Q: What does ML-r2SCAN+U give for tetragonal NiMgHfO4 (space group P42/nmc, tetragonal)?
A: The bulk modulus B is 167 GPa.